Source of all values: a machine-learned model estimating the named method's output, not calculations or measurements. Some random noise has been added.

For the interfacial work of separation (both surfaces relaxed, impurity retained by the one that binds it more strongly) of the Au(001)-on-Hf-ended orthorhombic perovskite-type SrHfO3(101) interface carrying B at a dose of 1.4e15 cm^-2 (remark: this method failed a lab check: a work of adhesion's change between two substrates), ML-estimated r2SCAN+rVV10 yields about 1.78 J/m².
When an overlayer of In(101) on YF3(111) (β-YF3 structure) with 5.0 atoms of Mn per square nanometre at the buried interface (remark: this method failed a lab check: a work of adhesion's change between two substrates) is treated with ML-estimated r2SCAN+rVV10, the relaxed work of separation (impurity left on the energetically preferred surface) is about 0.5 J/m2.
For a layer of Pd(111) on a substrate of Al-ended γ-LiAlO2-type LiAlO2(101) with a sheet density of 1.3e15 N atoms per cm² sandwiched between them (remark: this method failed a lab check: a work of adhesion's change between two substrates), the relaxed separation work (lower of the values for leaving the impurity on the film or on the substrate) expected from ML-estimated r2SCAN+rVV10 is 0.6 J/m².
Going by ML-estimated r2SCAN, the interfacial work of separation (both surfaces relaxed, impurity retained by the one that binds it more strongly) for LiTaO3(11-20) (lithium niobate structure) covered first with N at 3.7 atoms per nm² and then with Cd(0001) (remark: not checked against measurements) should be 0.4 J/m2.
For the work of separation of the TiAl(101)-on-Al-ended V2AlC(0001) (211 MAX structure) interface carrying 5.0 atoms/nm² of H (remark: not checked against measurements), ML-estimated r2SCAN yields 1.7 J/m2.
In ML-estimated r2SCAN, the relaxed adhesion energy (work per area to split the interface, minimized over which surface keeps the impurity) associated with the Pd(001)/Pd-ended delafossite-type PdCoO2(0001) interface after the addition of Si at a dose of 1.1e15 cm^-2 (remark: not checked against measurements) is about 4.8 J/m².
Next is Cu(001) on Ti-ended TiB2(0001) (aluminium diboride structure) with N impurities at 1.3e15 cm⁻² where the two meet (remark: this method has passed no lab check, and failed one on pairs that react), where ML-estimated r2SCAN+rVV10 puts the interfacial work of separation at 2.8 J/m².
Using ML-estimated r2SCAN, we find that the work of adhesion (energy per area to part the interface into relaxed surfaces, leaving the impurity where the energy is lower) for lithium niobate-type LiTaO3(11-20) covered first with 1.42 ML of C and then with Sn(100) (remark: not checked against measurements) is 0.4 J/m².
For K(110) on tungsten carbide-type MoC(10-11) with Zr at an areal density of 14.1 nm^-2 trapped beneath the film (remark: not checked against measurements), the work of separation at the ML-estimated r2SCAN level of theory is 0.4 J/m².
The short answer is that the ML-estimated r2SCAN+rVV10 work of separation after relaxation for Y2O3(110) (bixbyite structure) coated with Cr(110), with N at 11.4 atoms per nm² at the boundary (remark: this method failed a lab check: a work of adhesion's change between two substrates) is 0.9 J/m².
